These calculated values have been blurred a little, so none is exact

o-HfO2 in Pca21, Mg substituting for Hf next to Sr at a Hf site; approximate HSE06 (remark: the host may rearrange around Mg_Hf–Sr_Hf(0); the host may rearrange around Mg_Hf(0)); neutral complex dissociation energy 1.95 eV
monoclinic ZrO2, single Cl atom replacing O as a nearest neighbour of the Ca_Zr substitutional defect; approximate HSE06 (remark: the host may rearrange around Ca_Zr–Cl_O(+3); Ca_Zr–Cl_O(+3) may not be converged; the host may rearrange around Ca_Zr(0); the host may rearrange around Cl_O(+3)); fixed-charge binding energy for Ca_Zr(0) + Cl_O(+3) → Ca_Zr–Cl_O(+3) 0.89 eV
4H-SiC, complex of titanium substituting for silicon and an extra, interstitial fluorine atom; approximate HSE06; energy gain upon Ti_Si(0) + F_i(+1) → Ti_Si–F_i(+1) 1.12 eV
Hf0.5Zr0.5O2 in hafnia's polar orthorhombic form, with Hf and Zr in alternate (001) planes, complex of Mg at a Hf site and Ti replacing a Hf atom; approximate HSE06 (remark: the host may rearrange around Mg_Hf–Ti_Hf(+2); the host may rearrange around Mg_Hf(+1); a lower state of Mg_Hf(+1) may be missing; the host may rearrange around Ti_Hf(+2)); binding energy when E_F lies at the host's own trapped hole's level 0.78 eV
silicon, complex of Bi at a Si site and interstitial C; approximate HSE06 (remark: the host may rearrange around Bi_Si–C_i(0)); binding energy (attraction positive) for Bi_Si(+1) + C_i(-1) → Bi_Si–C_i(0) 0.93 eV
zinc-blende GaAs, Cu on the Ga sublattice directly beside one N atom in place of a host As atom; approximate HSE06; energy gain upon Cu_Ga(-2) + N_As(0) → Cu_Ga–N_As(-2) 0.25 eV
wurtzite GaN in P63mc, interstitial F beside a F_i interstitial; approximate HSE06 (remark: F_i can rearrange into a lower defect); binding energy (Fermi level at the conduction band's bottom) 0.05 eV
α-Al2O3, Ge on Al's site next to Ge on Al's site; approximate HSE06 (remark: some electrons of Ge_Al–Ge_Al(-4) may be the host's own); E(-2/-4) − E_VBM 7.77 eV
α-quartz SiO2, 1NN complex of substitutional Hf on the Si site with the B-on-Si substitution; approximate HSE06; binding energy (positive if they attract) (B_Si(0) + Hf_Si(0) → B_Si–Hf_Si(0)) 0.55 eV